Values estimated by a neural network for possibly hypothetical materials:

amorphous HZO (Zr:Hf = 84:16) by ML-r2SCAN+rVV10 (remark: a learned potential made the glass) -> formation energy per atom -3.68 eV per atom
amorphous Mo61Zr24Ga8Ni7 by ML-r²SCAN (remark: a learned potential made the glass) -> formation energy per atom 0.11 eV per atom
amorphous Co79B18Hf3 by ML-r²SCAN (remark: a learned potential made the glass) -> formation energy per atom 0.01 eV per atom
amorphous W50Ni14P26Ta10 by ML-r²SCAN (remark: a learned potential made the glass) -> formation energy per atom -0.06 eV per atom
amorphous Sb-Hf-S-Ga (28 at.% Hf, 16 at.% S and 9 at.% Ga, balance Sb) by ML-r2SCAN+rVV10 (remark: a learned potential made the glass) -> formation energy per atom -0.46 eV per atom
Zr-Al-In glass (15 at.% Al and 8 at.% In, balance Zr, 2.216 g/cm3) by ML-r2SCAN+rVV10 (remark: a learned potential made the glass) -> formation energy per atom -0.05 eV per atom
amorphous Ta-Zr-O (cation ratio Ta:Zr = 91:9) by ML-r2SCAN+rVV10 (remark: a learned potential made the glass) -> formation energy per atom -3.08 eV per atom
amorphous Ti68Si32 at 2.645 g/cm³ by ML-r2SCAN+rVV10 (remark: a learned potential made the glass) -> formation energy per atom -0.28 eV per atom
amorphous Si44Cu37N19 at 2.346 g/cm³ by ML-r2SCAN+rVV10 (remark: a learned potential made the glass) -> formation energy per atom -0.09 eV per atom
amorphous Cu16In3Te81 by ML-r2SCAN+rVV10 (remark: a learned potential made the glass) -> formation energy per atom 0.04 eV per atom
amorphous Pd87B7Ni6 by ML-r²SCAN (remark: a learned potential made the glass) -> formation energy per atom -0.04 eV per atom
amorphous SiBON (29.3 at.% Si, 5.6 at.% B, 61.2 at.% O and 3.9 at.% N) by ML-r2SCAN+rVV10 (remark: a learned potential made the glass) -> formation energy per atom -2.77 eV per atom
amorphous tin germanium zinc oxide (Sn0.69Ge0.19Zn0.12O1.88) by ML-r2SCAN+rVV10 (remark: a learned potential made the glass) -> formation energy per atom -1.71 eV per atom
amorphous Co44Si33B23 by ML-r²SCAN (remark: a learned potential made the glass) -> formation energy per atom -0.13 eV per atom
amorphous ITZO (Sn:In:Zn = 71:16:13) by ML-r2SCAN+rVV10 (remark: a learned potential made the glass) -> formation energy per atom -1.73 eV per atom
amorphous SiAlCaON (30.5 at.% Si, 6.7 at.% Al, 2 at.% Ca, 36.5 at.% O and 24.3 at.% N) by ML-r2SCAN+rVV10 (remark: a learned potential made the glass) -> formation energy per atom -2.18 eV per atom
Ti-Zr-Ta-Si glass (25 at.% Zr, 9 at.% Ta and 6 at.% Si, balance Ti) by ML-r²SCAN (remark: a learned potential made the glass) -> formation energy per atom 0.03 eV per atom
amorphous GeAlON (27.8 at.% Ge, 10.3 at.% Al, 43.3 at.% O and 18.6 at.% N) by ML-r2SCAN+rVV10 (remark: a learned potential made the glass) -> formation energy per atom -1.60 eV per atom
amorphous Fe44N41Ti15 by ML-r²SCAN (remark: a learned potential made the glass) -> formation energy per atom -0.45 eV per atom
amorphous Sb-Ge-Se-Te (27 at.% Ge, 21 at.% Se and 16 at.% Te, balance Sb) by ML-r2SCAN+rVV10 (remark: a learned potential made the glass) -> formation energy per atom 0.01 eV per atom
amorphous Si56B39Al5 oxynitride with 64% N by ML-r2SCAN+rVV10 (remark: a learned potential made the glass) -> formation energy per atom -1.58 eV per atom
Co-Fe-Ta-W glass (25 at.% Fe, 11 at.% Ta and 5 at.% W, balance Co) by ML-r²SCAN (remark: a learned potential made the glass) -> formation energy per atom 0.10 eV per atom
amorphous tungsten potassium silicon barium oxide (W0.67K0.23Si0.07Ba0.03O2.295) by ML-r2SCAN+rVV10 (remark: a learned potential made the glass) -> formation energy per atom -2.38 eV per atom
amorphous SiBON (35.5 at.% Si, 2.7 at.% B, 35.2 at.% O and 26.6 at.% N) by ML-r2SCAN+rVV10 (remark: a learned potential made the glass) -> formation energy per atom -2.01 eV per atom
amorphous Ti-Ga-O (cation ratio Ti:Ga = 92:8) by ML-r2SCAN+rVV10 (remark: a learned potential made the glass) -> formation energy per atom -3.21 eV per atom
amorphous Ga-Te-Ge (25 at.% Te and 19 at.% Ge, balance Ga) by ML-r2SCAN+rVV10 (remark: a learned potential made the glass) -> formation energy per atom -0.03 eV per atom
amorphous Se-Ge-Te-S (31 at.% Ge, 27 at.% Te and 5 at.% S, balance Se) by ML-r2SCAN+rVV10 (remark: a learned potential made the glass) -> formation energy per atom -0.10 eV per atom
amorphous Ti41Zr33B26 by ML-r²SCAN (remark: a learned potential made the glass) -> formation energy per atom -0.17 eV per atom
amorphous Si-Te-Ge (40 at.% Te and 18 at.% Ge, balance Si) by ML-r2SCAN+rVV10 (remark: a learned potential made the glass) -> formation energy per atom 0.10 eV per atom
amorphous Zn47Ag39Mg14 oxide by ML-r2SCAN+rVV10 (remark: a learned potential made the glass) -> formation energy per atom -1.30 eV per atom
amorphous Hf51N49 at 2.268 g/cm³ by ML-r2SCAN+rVV10 (remark: a learned potential made the glass) -> formation energy per atom -1.69 eV per atom
amorphous zinc indium hafnium aluminum oxide (Zn0.6In0.22Hf0.11Al0.07O1.255) by ML-r2SCAN+rVV10 (remark: a learned potential made the glass) -> formation energy per atom -2.03 eV per atom